Machine-learning estimates, not calculations

Ta(111)/ThRh$_{3}$(100) | ML-estimated r2SCAN+rVV10 | work of separation 5.98 J/m²
LiPd(0001)/Ge$_{2}$As$_{2}$Te$_{5}$(0001) | ML-estimated r2SCAN+rVV10 (remark: this method failed a lab check: work of separation) | work of separation 2.15 J/m²
Fm-3m GeTe(100) on R-3m CuRhO2(01-12) | ML-estimated r2SCAN+rVV10 | work of separation 1.56 J/m²
CuAu$_{3}$(111)/SiO$_{2}$(101) (I$\bar{4}$2d) | ML-estimated r2SCAN+rVV10 (remark: this method failed a lab check: work of separation) | work of separation 1.75 J/m²
FeNi(100)/Bi$_{2}$Ru$_{2}$O$_{7}$(111) | ML-estimated r2SCAN+rVV10 | work of separation 2.8 J/m²
fcc Co(111)/BaSnO$_{3}$(100) | ML-estimated r2SCAN+rVV10 (remark: this method failed a lab check: work of separation) | work of separation 1.81 J/m²
P-31m PbSb2O6(10-12) on P63mc GaN(11-20) | ML-estimated r2SCAN+rVV10 | work of separation 1.62 J/m²
Co$_{2}$MnGe(110)/Cu(110) | ML-estimated r2SCAN+rVV10 | work of separation 3.3 J/m²